The (10-10) surface of ScMo3O7(OH) in P63mc was studied in ML-r2SCAN+U, where its ionization potential (IP) equals 5.13 eV.
Within ML-r2SCAN+rVV10, Sb2O3 in C2/m, #12 is found to have a direction-averaged phonon thermal conductivity of the isotopically pure crystal at 300 K from the Boltzmann transport equation with r2SCAN of 2.12 W/(m·K).
Within ML-r2SCAN+rVV10 with HSE06 band edges, ML α-In2Se3 (octahedral indium down) in contact with osmium(10-10) (remark: this method failed a lab check) is found to have a barrier height ΦBn of 0.01 eV.
Within ML-r2SCAN+U+rVV10, TlWH2Cl8 in P-1, #2 is found to have a hole effective mass of 3.8 m0.